- (01-1)-oriented Mg3ScN3 surface (P1, #1): ML-r2SCAN+rVV10 valence band maximum below the vacuum level 3.73 eV
- GeIr2C3 (Immm, #71): ML-r2SCAN+rVV10 plasma energy 5.28 eV
- TiVTe2 (P-3m1): ML-r2SCAN+rVV10 estimated E_gap 0.00 eV
- (100)-oriented La4GeTe2Se surface (P2/m, #10): ML-r2SCAN+rVV10 E_surf 0.82 J/m^2
- NH4Al(C2O4)2·2H2O (P6_222, #180): ML-r2SCAN+rVV10 (remark: without LO-TO splitting) highest phonon wavenumber at q = 0 (without LO–TO splitting) 3685 cm⁻¹
- YAl2N3 (Cmc2_1, #36), at 300 K: ML-r2SCAN meta-GGA lattice contribution to thermal conductivity in the isotopically pure limit 19.1 W/(m·K)
- Li2TaNbO4 (Pnma): ML-r2SCAN meta-GGA (remark: without LO-TO splitting) highest phonon wavenumber at q = 0 (without LO–TO splitting) 728 cm⁻¹
- (130)-oriented Rb2SiAs2 surface (Ibam, #72), from the bulk band edges: ML-HSE06 hybrid DFT valence band maximum below the vacuum level 2.43 eV
- Si0.83Y0.17O0.8N0.74 glass: ML-r2SCAN with HSE06's shift (remark: a learned potential made the glass; this method failed a lab check) estimated E_Tauc 4.80 eV
- β-AlGaO3/β-Al1.5In0.25Ga0.25O3 on a (−201) β-Al0.5In0.25Ga1.25O3 substrate: an ML model of a dielectric-dependent hybrid+SOC (remark: this method failed a lab check) conduction band offset (β-Al1.5In0.25Ga0.25O3 relative to β-AlGaO3) 0.21 eV
- BiRhSe (P2_13, #198), P incorporated on the Se sublattice (P(Se)): ML-HSE06 hybrid DFT (remark: further charges may be stable) (0/-) CTL above the VBM 0.01 eV
- Hf3RhZn2 (P4/mmm): ML-r2SCAN meta-GGA ΔHf -0.44 eV atom⁻¹
- LiCu3Sn2Ir4O14 (Cmmm): ML-r2SCAN+U compression modulus 185 GPa
- (150)-oriented CeSnGe2 surface (Cmcm, #63): ML-r2SCAN meta-GGA E_vac − EF 3.84 eV
- β-Al1.5In0.25Ga0.25O3/β-Al1.25Ga0.75O3 on a (−201) β-Ga2O3 substrate: an ML model of a dielectric-dependent hybrid+SOC (remark: this method failed a lab check) conduction band offset (β-Al1.25Ga0.75O3 relative to β-Al1.5In0.25Ga0.25O3) 0.00 eV
- LiAlGeSe4 (I4/mmm, #139): ML-r2SCAN+rVV10 estimated E_gap 1.64 eV
- Pd3Hf on amorphous HfO2: ML-r2SCAN meta-GGA (remark: a learned potential made the glass) unrelaxed work of separation 1.91 J/m^2
- In0.25Ga0.75As/MgS on a (110) Ge substrate: ML-HSE06+SOC (remark: this method failed a lab check) conduction band offset (MgS relative to In0.25Ga0.75As) 0.77 eV
- (110)-oriented CsAg surface (Fm-3m, #225): ML-RPBE RPBE adsorption energy of H 0.28 eV
- amorphous SiO2/HfO2 stack with an oxide layer whose cations are 50% magnesium and 50% yttrium: ML-r2SCAN meta-GGA (remark: a learned potential made the glass; this method failed a lab check; the HfO2 is largely crystalline) shift in threshold voltage -0.371 V
- K2BeCl4 (P21/m), (001) surface, from the bulk band edges: ML-r2SCAN+rVV10 valence band maximum below the vacuum level 6.59 eV
- Pd (111) deposited on MgSiN2 (100) (β-NaFeO2 type): ML-r2SCAN+rVV10 with HSE06 band edges n-type Schottky barrier height 3.62 eV
- Ca0.5Pb0.5Zr0.25Hf0.75O3/LaAl0.25Sc0.75O3 on a (001) SrTiO3 substrate: an ML model of a dielectric-dependent hybrid+SOC (remark: this method failed a lab check) conduction band offset (LaAl0.25Sc0.75O3 relative to Ca0.5Pb0.5Zr0.25Hf0.75O3) 0.87 eV
- In0.3125Al0.6875P/Cd0.125Mg0.875S on a (001) GaAs substrate: ML-HSE06+SOC (remark: this method failed a lab check) conduction band offset (Cd0.125Mg0.875S relative to In0.3125Al0.6875P) 0.22 eV
- Nb3Pt on CdTe(001): ML-r2SCAN meta-GGA areal energy density of the interface 0.93 J/m^2
- BiTa/a-ZrO2: ML-r2SCAN meta-GGA (remark: a learned potential made the glass; this method failed a lab check) effective work function 4.28 eV
- SiO2-Ta2O5-La2O3-K2O glass (molar ratio 78.8:13.3:4.8:3): ML-r2SCAN meta-GGA (remark: a learned potential made the glass) static relative permittivity 7.28
- CaTi4Sn3O12 (I4mm, #107): ML-GW (G₀W₀@HSE06) estimated E_gap 3.03 eV
- Se38Te30Ge20As12 glass: ML-r2SCAN+D3 (remark: a learned potential made the glass) formation energy per atom (ΔEf) -0.03 eV atom⁻¹
- Li2SiCl6 (Fm-3m): ML-r2SCAN+rVV10 ΔHf -1.66 eV atom⁻¹
- ZnCO3 (R-3c, #167), Cl incorporated on the O sublattice (Cl(O)): ML-HSE06 hybrid DFT (remark: further charges may be stable) (+/0) CTL above the VBM 4.25 eV
- HfO2-SiO2 glass (48 mol% SiO2, balance HfO2): ML-r2SCAN with HSE06's shift (remark: a learned potential made the glass; this method failed a lab check) estimated E_Tauc 5.93 eV